1. TiAl(101)/HfN(110): ML-r2SCAN+rVV10 (remark: this method failed a lab check) angle of contact 45 deg
2. CuAu(101)/CaMoO4(112): ML-r2SCAN+rVV10 (remark: this method failed a lab check) angle of contact 124 deg